{"compound": "BaCu6Ge2S8", "space_group": "Pbcm", "system": "Ca on Ba's site", "method": "ML-HSE06", "remark": "further charges may be stable", "(0/-1) defect level above the top of the valence band [eV]": 2.07}
{"compound": "monoclinic CsTl2AtF2", "space_group": "P21/m", "system": "At(F) defect", "method": "ML-DD-RSH-CAM", "remark": "further charges may be stable", "(0/-1) defect level above the top of the valence band [eV]": 2.94}
{"compound": "orthorhombic strontium bismuth tantalate (SrBi2Ta2O9)", "space_group": "Cmc21", "system": "Li(Sr) defect", "method": "ML-r²SCAN with HSE06 band edges", "remark": "further charges may be stable", "(0/-1) defect level above the top of the valence band [eV]": 0.83}
{"compound": "trigonal ordered Ga0.5Al0.5N", "space_group": "P3m1", "system": "Ir(Ga) defect", "method": "ML-DD-RSH-CAM", "remark": "further charges may be stable", "(0/-1) defect level above the top of the valence band [eV]": 3.71}